Values estimated by a neural network (not calculations).

ML-r2SCAN+rVV10 shifted to the HSE06 gap run on C9H14N2O2S in P-1 finished: n(0) = 1.71
ML-r2SCAN+U shifted to the HSE06 gap run on Ba₃HfV₂O₉ in C2 finished: n(0) = 2.23
ML-r2SCAN shifted to the HSE06 gap+SOC run on Li₂Ge₂S₅ in Pmm2 finished: n(0) = 2.24
ML-r2SCAN+U shifted to the HSE06 gap run on FePF₆ in R3̄ finished: n(0) = 1.494
ML-r2SCAN shifted to the HSE06 gap run on AgPF₆ in Fm3̄m finished: n(0) = 1.370
ML-r2SCAN+rVV10 shifted to the HSE06 gap run on Si₁₃H₁₂N₄O₂S₂ in P1̄ finished: n(0) = 2.05
ML-r2SCAN shifted to the HSE06 gap run on RhTaO₄ in Cmc2₁ finished: n(0) = 2.47
ML-r2SCAN shifted to the HSE06 gap+SOC run on Ca₂YAgTe₄ in R3̄ finished: n(0) = 2.75
ML-r2SCAN shifted to the HSE06 gap run on Al₅F₇ in P1̄ finished: n(0) = 2.26
ML-r2SCAN+U shifted to the HSE06 gap run on ZnCoNiF₆ in Cc finished: n(0) = 1.539
ML-r2SCAN+rVV10 shifted to the HSE06 gap run on BaSb₂Se₄ in Cc finished: n(0) = 3.05
ML-r2SCAN shifted to the HSE06 gap run on NaNd₂SbO₆ in P2₁/c finished: n(0) = 1.91